{"compound": "bilayer SnCPH3Zn3", "method": "ML-r2SCAN+rVV10", "remark": "this method failed a lab check", "W_sep [J m-2]": 0.35}
{"compound": "bilayer PbN2Te4", "method": "ML-r2SCAN+rVV10", "remark": "this method failed a lab check", "W_sep [J m-2]": 0.32}
{"compound": "bilayer CuOCl", "method": "ML-r2SCAN+rVV10", "remark": "this method failed a lab check", "W_sep [J m-2]": 0.27}
{"compound": "bilayer CoAs2", "method": "ML-r2SCAN+rVV10", "remark": "this method failed a lab check", "W_sep [J m-2]": 0.51}
{"compound": "bilayer Ta2NiSe6", "method": "ML-r2SCAN+rVV10", "remark": "this method failed a lab check", "W_sep [J m-2]": 0.34}
{"compound": "bilayer HfSe3", "method": "ML-r2SCAN+rVV10", "remark": "this method failed a lab check", "W_sep [J m-2]": 0.34}
{"compound": "bilayer Li2TeO3", "method": "ML-r2SCAN+rVV10", "remark": "this method failed a lab check", "W_sep [J m-2]": 0.27}
{"compound": "bilayer CoSb2O3I2", "method": "ML-r2SCAN+rVV10", "remark": "this method failed a lab check", "W_sep [J m-2]": 0.25}
{"compound": "bilayer LiGa2S4", "method": "ML-r2SCAN+rVV10", "remark": "this method failed a lab check", "W_sep [J m-2]": 0.28}
{"compound": "bilayer VCl4", "method": "ML-r2SCAN+rVV10", "remark": "this method failed a lab check", "W_sep [J m-2]": 0.20}
{"compound": "bilayer Sc2SeI2", "method": "ML-r2SCAN+rVV10", "remark": "this method failed a lab check", "W_sep [J m-2]": 0.24}
{"compound": "bilayer CrAsSe3", "method": "ML-r2SCAN+rVV10", "remark": "this method failed a lab check", "W_sep [J m-2]": 0.31}
{"compound": "bilayer NbPd2Te3", "method": "ML-r2SCAN+rVV10", "remark": "this method failed a lab check", "W_sep [J m-2]": 0.38}
{"compound": "bilayer Na2Hf(OH)6", "method": "ML-r2SCAN+rVV10", "remark": "this method failed a lab check", "W_sep [J m-2]": 0.46}
{"compound": "bilayer NbRuS4", "method": "ML-r2SCAN+rVV10", "remark": "this method failed a lab check", "W_sep [J m-2]": 0.37}
{"compound": "bilayer SnF4", "method": "ML-r2SCAN+rVV10", "remark": "this method failed a lab check", "W_sep [J m-2]": 0.47}